Estimates from a network trained on simulations for materials that may not exist.

Si replacing N (SiN) in orthorhombic Li$_{2}$SnWN$_{4}$ (Pmn2$_{1}$) (at the chemical potential limit most favorable to the defect) was studied in ML-r2SCAN with HSE06 band edges (remark: further charges may be stable), where its formation energy with the Fermi level at midgap equals 6.0 eV.
N replacing Te (NTe) in orthorhombic AgTe$_{2}$InS$_{4}$ (Pmn2$_{1}$) was studied in an ML model of the study of a defect (r2SCAN, against HSE06's band edges, with one trapped carrier's self-interaction removed) (remark: further charges may be stable), where its defect formation energy (DFE) with E$_{F}$ at the center of the band gap, under defect-favoring growth conditions equals 3.0 eV.
Within ML-r2SCAN+rVV10 with HSE06 band edges, Ni replacing Sc (NiSc) in monoclinic ScSbSe$_{3}$ (P2$_{1}$/m) (at the chemical potential limit most favorable to the defect) (remark: further charges may be stable) is found to have a formation energy with the Fermi level at midgap of 0.2 eV.
Cl on O's site in AlNbO4 (C2/m) (in the growth that favours it most) was studied in ML-r2SCAN with HSE06 band edges (remark: further charges may be stable), where its formation energy with the Fermi level at midgap equals 0.7 eV.
A Zn interstitial (Zn$_\text{i}$) in tetragonal ordered Mg$_{0.5}$Zn$_{0.5}$GeAs$_{2}$ (I-4) was studied in an ML model of the study of a defect (r2SCAN+rVV10, against HSE06's band edges) (remark: further charges may be stable), where its defect formation energy (DFE) with E$_{F}$ at the center of the band gap, under defect-favoring growth conditions equals 2.2 eV.
F replacing O (FO) in orthopyroxene MgGeO$_{3}$ (at the chemical potential limit most favorable to the defect) was studied in ML-r2SCAN with HSE06 band edges (remark: further charges may be stable), where its formation energy with the Fermi level at midgap equals 0.3 eV.
Within ML-r2SCAN with HSE06 band edges, an Y antisite on the Ba site (YBa) in monoclinic Ba$_{2}$YSbO$_{6}$ (C2/m) (at the chemical potential limit most favorable to the defect) (remark: further charges may be stable) is found to have a formation energy with the Fermi level at midgap of 1.6 eV.
Within ML-r2SCAN+rVV10 with HSE06 band edges, Mn on Sn's site in SnO (P4/nmm) (in the growth that favours it most) (remark: further charges may be stable) is found to have a formation energy with the Fermi level at midgap of 1.0 eV.
Within ML-r2SCAN with HSE06 band edges, Mn on Ag's site in Ag2MnSiSe4 (Pmn21) (in the growth that favours it most) (remark: further charges may be stable) is found to have a formation energy with the Fermi level at midgap of 0.6 eV.
F replacing O (FO) in rhombohedral Lu$_{3}$ScO$_{6}$ (R-3) (at the chemical potential limit most favorable to the defect) was studied in ML-r2SCAN with HSE06 band edges (remark: further charges may be stable), where its formation energy with the Fermi level at midgap equals -1.3 eV.
Within an ML model of the study of a defect (r2SCAN, against HSE06's band edges), the Ag interstitial (Ag$_\text{i}$) in rhombohedral CaMgTi$_{2}$O$_{6}$ (R3) (remark: further charges may be stable) is found to have a defect formation energy (DFE) with E$_{F}$ at the center of the band gap, under defect-favoring growth conditions of 4.1 eV.
N replacing O (NO) in monoclinic YScO$_{2}$Se (P2$_{1}$/m) (at the chemical potential limit most favorable to the defect) was studied in ML-r2SCAN with HSE06 band edges (remark: further charges may be stable), where its formation energy with the Fermi level at midgap equals 0.6 eV.
Within ML-r2SCAN with HSE06 band edges, an O-site vacancy (VO) in monoclinic C$_{6}$H$_{3}$ClN$_{2}$O$_{5}$ (P2$_{1}$) (at the chemical potential limit most favorable to the defect) (remark: further charges may be stable) is found to have a formation energy with the Fermi level at midgap of 0.7 eV.
Br on O's site in Sr6SnO8 (Fm-3m) (in the growth that favours it most) was studied in ML-r2SCAN with HSE06 band edges (remark: further charges may be stable), where its formation energy with the Fermi level at midgap equals 0.4 eV.
An O interstitial (O$_\text{i}$) in rhombohedral KMn$_{3}$O$_{2}$ (R-3m) (at the chemical potential limit most favorable to the defect) was studied in ML-r2SCAN with HSE06 band edges (remark: further charges may be stable), where its formation energy with the Fermi level at midgap equals 1.3 eV.
Within an ML model of the study of a defect (r2SCAN+rVV10, against HSE06's band edges), Ge replacing N (GeN) in monoclinic N$_{2}$SeS$_{2}$O$_{2}$ (C2/c) (remark: further charges may be stable) is found to have a defect formation energy (DFE) with E$_{F}$ at the center of the band gap, under defect-favoring growth conditions of 4.2 eV.
The Se interstitial (Se$_\text{i}$) in monoclinic Cu$_{2}$GeS$_{3}$ (Cc) was studied in an ML model of the study of a defect (r2SCAN, against HSE06's band edges) (remark: further charges may be stable), where its defect formation energy (DFE) with E$_{F}$ at the center of the band gap, under defect-favoring growth conditions equals 3.2 eV.
Within ML-r2SCAN with HSE06 band edges, Mg replacing Zn (MgZn) in tetragonal ordered ZnGe$_{0.5}$Si$_{0.5}$P$_{2}$ (I-4) (at the chemical potential limit most favorable to the defect) (remark: further charges may be stable) is found to have a formation energy with the Fermi level at midgap of 0.3 eV.
Within ML-r2SCAN with HSE06 band edges, N on As's site in ZnSiAsP (I212121) (in the growth that favours it most) (remark: further charges may be stable) is found to have a formation energy with the Fermi level at midgap of 1.9 eV.
Pr replacing Dy (PrDy) in triclinic DyCuW$_{2}$O$_{8}$ (P-1) (at the chemical potential limit most favorable to the defect) was studied in ML-r2SCAN with HSE06 band edges (remark: further charges may be stable), where its formation energy with the Fermi level at midgap equals 0.1 eV.
Within ML-r2SCAN with HSE06 band edges, a Se-site vacancy (VSe) in tetragonal In$_{13}$Cu$_{5}$As$_{8}$Se$_{10}$ (P-4m2) (at the chemical potential limit most favorable to the defect) (remark: further charges may be stable) is found to have a formation energy with the Fermi level at midgap of 1.5 eV.
Interstitial Cu in Bi2Te2Se (R-3m) was studied in an ML model of the study of a defect (r2SCAN+rVV10, against HSE06's band edges) (remark: further charges may be stable), where its defect formation energy (DFE) with E$_{F}$ at the center of the band gap, under defect-favoring growth conditions equals 0.4 eV.
A Zn antisite on the Ti site (ZnTi) in monoclinic BaZn$_{3}$TiN$_{4}$ (Cm) (at the chemical potential limit most favorable to the defect) was studied in ML-r2SCAN with HSE06 band edges (remark: further charges may be stable), where its formation energy with the Fermi level at midgap equals 1.2 eV.
Within ML-r2SCAN with HSE06 band edges, Ag replacing Ga (AgGa) in monoclinic Ga$_{4}$TiO$_{8}$ (C2/m) (at the chemical potential limit most favorable to the defect) (remark: further charges may be stable) is found to have a formation energy with the Fermi level at midgap of 2.3 eV.
A Bi-site vacancy (VBi) in rhombohedral MgBiSb$_{3}$Se$_{7}$ (R3m) (at the chemical potential limit most favorable to the defect) was studied in ML-r2SCAN with HSE06 band edges (remark: further charges may be stable), where its formation energy with the Fermi level at midgap equals 0.0 eV.
A Ca antisite on the Cd site (CaCd) in tetragonal Ca$_{3}$CdS$_{4}$ (I-42m) (at the chemical potential limit most favorable to the defect) was studied in ML-r2SCAN+rVV10 with HSE06 band edges (remark: further charges may be stable), where its formation energy with the Fermi level at midgap equals 0.4 eV.
N replacing O (NO) in tetragonal BeO (P4$_{2}$/mnm) (at the chemical potential limit most favorable to the defect) was studied in ML-r2SCAN with HSE06 band edges (remark: further charges may be stable), where its formation energy with the Fermi level at midgap equals 0.9 eV.
A S interstitial (S$_\text{i}$) in tetragonal SnS (P4$_{2}$/m) (at the chemical potential limit most favorable to the defect) was studied in ML-r2SCAN with HSE06 band edges (remark: further charges may be stable), where its formation energy with the Fermi level at midgap equals 1.1 eV.
N replacing O (NO) in rhombohedral ZnFeO$_{3}$ (R3c) (at the chemical potential limit most favorable to the defect) was studied in ML-r2SCAN with HSE06 band edges (remark: further charges may be stable), where its formation energy with the Fermi level at midgap equals 3.6 eV.
Within an ML model of the study of a defect (r2SCAN, against HSE06's band edges, with one trapped carrier's self-interaction removed), Mg on O's site in KCuU2V2O12 (Pc) (remark: further charges may be stable) is found to have a defect formation energy (DFE) with E$_{F}$ at the center of the band gap, under defect-favoring growth conditions of 3.6 eV.
F replacing S (FS) in orthorhombic BaPdS$_{2}$ (Cmcm) (at the chemical potential limit most favorable to the defect) was studied in ML-r2SCAN+rVV10 with HSE06 band edges (remark: further charges may be stable), where its formation energy with the Fermi level at midgap equals 1.6 eV.
A B-site vacancy (VB) in rhombohedral Ba$_{7}$Hf(BO$_{3}$)$_{6}$ (R-3) (at the chemical potential limit most favorable to the defect) was studied in ML-r2SCAN with HSE06 band edges (remark: further charges may be stable), where its formation energy with the Fermi level at midgap equals 2.0 eV.